crystal, symmetry, case, method, remark, result
SrNiIr, "Imma, no. 74", -, ML-r2SCAN+rVV10, -, estimated band gap E_g 0.00 eV
"AlF₃(0001)/rhombohedral Al₂O₃(0001) interface, fit 2", -, -, ML-r2SCAN+rVV10 with HSE06 band edges, -, ΔE_v (AlF₃ relative to Al₂O₃) -3.62 eV
SrMg₂Rh, "Cmcm, no. 63", "V_{Rh}[0] center, μ_Rh at the Rh-rich limit", ML-r2SCAN, -, formation enthalpy 1.48 eV
Zn3OS2, Cc, -, ML-r2SCAN+rVV10, -, direction-averaged phonon thermal conductivity of the isotopically pure crystal at 300 K from the Boltzmann transport equation with r2SCAN 15.6 W/(m K)
CuMgGaSe₃, "R3̄, no. 148", Mg_{Ga} center, ML-HSE06, further charges may be stable, (0/-) defect level above the top of the valence band 0.09 eV
NiRhSe₆, "P1̄, no. 2", "V_{Se}[0] center, μ_Se at the Se-rich limit", ML-r2SCAN, -, formation enthalpy 1.10 eV
RuW₄S₈, "P6₃mc, no. 186", -, ML-r2SCAN, -, K_0 110 GPa
SrBaCe₂As₄, "P2/m, no. 10", -, ML-r2SCAN+rVV10, -, valence-band hole effective mass 1.11 m₀
a-MgSiSe (atomic ratio Mg:Si:Se = 37:13:50), -, -, ML-r2SCAN+rVV10, a learned potential made the glass, Young's modulus E 42.3 GPa
Rb₂KAg₃P₂, "R3̄m, no. 166", -, ML-r2SCAN+rVV10, -, estimated band gap E_g 1.50 eV
Sr₂Ti₂Pd₃Au₂, "C2/m, no. 12", -, ML-r2SCAN, -, elastic shear modulus 28.3 GPa
ZrSiO4, I41/a, N on O's site, ML-HSE06, further charges may be stable, (+/0) defect level above the top of the valence band 1.43 eV
SnIr3Pd6Rh2, R3m, (11-20) surface, ML-r2SCAN, -, E_vac − E_F 4.91 eV
Fd-3m Pd13Te3(111) on P4/nmm BaHfN2(001), -, -, ML-r2SCAN+rVV10, this method failed a lab check, W_sep 1.86 J m⁻²
"a-Y–Mg–Ti–Si–O (20.9 at.% Y, 12.7 at.% Mg, 5.3 at.% Ti, 2.1 at.% Si and 58.9 at.% O)", -, -, an ML model of a learned potential, -, dens. 4.38 g/cm^3
WGa metallic glass (atomic ratio W:Ga = 59:41), -, -, ML-r2SCAN, a learned potential made the glass, dens. 14.43 g/cm^3
C₂₂H₃₄Cu₂I₂O₄S₄, "C2/m, no. 12", -, ML-r2SCAN+rVV10, -, valence-band hole effective mass 10.9 m₀
PtSe₂ monolayer contacted by Au(100), -, -, ML-r2SCAN+rVV10, -, unrelaxed work of adhesion 0.90 J m⁻²
Bi, "R3̄m, no. 166", dilute limit of W doping, ML-r2SCAN+rVV10, -, dissolution energy from the elemental solute 3.96 eV
Sr₁₂Ca₃Cu₄Au₂C₃O₂₇, "P1̄, no. 2", -, ML-r2SCAN+U+rVV10, -, K_0 93 GPa
CsBiTi₂S₆, "C2/m, no. 12", -, ML-HSE06, -, estimated band gap E_g 1.75 eV
Ce₃GaBr₃, "Pm3̄m, no. 221", -, ML-r2SCAN+rVV10, -, estimated band gap E_g 0.00 eV
CsScHf₃Zr₈N₁₆, "P3̄m1, no. 164", -, ML-HSE06, -, estimated band gap E_g 2.24 eV
amorphous Sn84K10Zr6 oxide, -, -, ML-r2SCAN+rVV10, a learned potential made the glass, Young's modulus E 112 GPa
V₂RuSi, "Ama2, no. 40", "v_{Si}[0] center, μ_Si at the Si-rich limit", ML-r2SCAN, -, formation enthalpy 3.89 eV
ordered Zn₀.₂₅Cd₀.₇₅S, "P4̄3m, no. 215", -, ML-r2SCAN, -, high-frequency dielectric constant ε_∞ (r2SCAN) 5.50
VScNi₂, "Fm3̄m, no. 225", -, "ML-r2SCAN, quasi-harmonic to first order", -, mean linear thermal expansion coefficient at 300 K from r2SCAN 11.5 10⁻⁶/K
Al3V15Co3Mo14Rh3, P-6m2, -, ML-r2SCAN, -, estimated band gap E_g 0.00 eV
Mn₂Cu₂In₃, "Pnma, no. 62", -, ML-r2SCAN, -, formation enthalpy -0.03 eV per atom
MgAl₂O₄(110) contacted by ZrN(100), -, -, ML-r2SCAN+rVV10 with HSE06 band edges, this method failed a lab check, Schottky barrier height for electrons 2.37 eV
amorphous Nb59Cr41 oxide, -, -, ML-r2SCAN, a learned potential made the glass, dielectric constant κ (static) 19.3
FeP2, Cmcm, -, ML-r2SCAN, -, estimated band gap E_g 0.07 eV